{"compound": "PdGeOsO6", "space_group": "P-31c", "method": "ML-DFT (r2SCAN)", "charge-current spin polarization P_j [%]": 14}
{"compound": "MnRuO4", "space_group": "Cmmm", "method": "ML-r2SCAN+U", "charge-current spin polarization P_j [%]": 76}